Learned estimates of DFT results (not calculations).

With ML-r²SCAN, we obtain for Tl$_2$WO$_4$ (space group C2, no. 5) a static k value of 16.6. Calculations on Ga4SiSb2Te (space group I-42m) with ML-r²SCAN yield a static k value of 15.7. Calculations on Ca$_8$Mo$_3$WSe$_{12}$O$_4$ (space group I-4m2, no. 119) with ML-r²SCANh yield a static k value of 14.9. Calculations on CaNi(CS3)2 (space group R-3) with ML-r²SCAN+U and HSE06 yield a static k value of 9.7.